Estimated by a model fitted to DFT

Compound	Functional	Remark	Result
P63/mmc Al5C3N(0001) on Pm-3m KMgF3(100)	ML-predicted r2SCAN+rVV10	-	work of separation per unit area 0.73 J m-2
C2/c GdNbO4(110) on P4/mbm RbAlF4(100)	ML-predicted r2SCAN+rVV10	-	work of separation per unit area 1.1 J m-2
PtTe2 (0001) [P-3m1]/NbAs (101) [I4_1md]	ML-predicted r2SCAN+rVV10	-	work of separation per unit area 1 J m-2
Nb3Ge (100) [Pm-3n]/TiAl3 (001) [I4/mmm]	ML-predicted r2SCAN+rVV10	-	work of separation per unit area 3.41 J m-2
LuMg (100) [Pm-3m]/YTaO4 (001) [P2/c]	ML-predicted r2SCAN+rVV10	this method failed a lab check: work of separation	work of separation per unit area 2.69 J m-2
Im-3m K(100) on I41md TaAs(103)	ML-predicted r2SCAN+rVV10	-	work of separation per unit area 0.97 J m-2
HfB12 (111) [Fm-3m]/ScB2 (0001) [P6/mmm]	ML-predicted r2SCAN+rVV10	-	work of separation per unit area 7.3 J m-2
CuAu3 (100) [Pm-3m]/Ca3WO6 (10-1) [P2_1/c]	ML-predicted r2SCAN+rVV10	this method failed a lab check: work of separation	work of separation per unit area 1.24 J m-2
IrSi (101) [Pnma]/Rh (100) [Fm-3m]	ML-predicted r2SCAN+rVV10	-	work of separation per unit area 4.55 J m-2
Al (110) [Fm-3m]/Ir3Si (110) [I4/mcm]	ML-predicted r2SCAN+rVV10	-	work of separation per unit area 5.39 J m-2
C2/c LuNbO4(010) on I-43d Sc4C3(100)	ML-predicted r2SCAN+rVV10	-	work of separation per unit area 1.84 J m-2
V (110) [Im-3m]/TaB (111) [Cmcm]	ML-predicted r2SCAN+rVV10	-	work of separation per unit area 5.33 J m-2
SrBi2Ta2O9 (100) [Cmc2_1]/Si (110) [Fd-3m]	ML-predicted r2SCAN+rVV10	-	work of separation per unit area 2.29 J m-2
Ir (001) in contact with GaPO4 (01−12)	ML-predicted r2SCAN+rVV10	this method failed a lab check: a work of adhesion's change between two substrates	interface separation energy 1.14 J m-2
Nb3Te (111) [Pm-3n]/CdF2 (111) [Fm-3m]	ML-predicted r2SCAN+rVV10	this method failed a lab check: work of separation	work of separation per unit area 1.7 J m-2
Pt2B (10-10) [P6_3/mmc]/B13C2 (01-12) [R-3m]	ML-predicted r2SCAN+rVV10	-	work of separation per unit area 3.65 J m-2